formula	space group	method	energy of formation [eV/atom]
Pt5AlP	P4/mmm, No. 123	ML-r²SCAN	-0.67
Sr2AuN	Cmcm, No. 63	ML-GGA-PBEsol	-0.66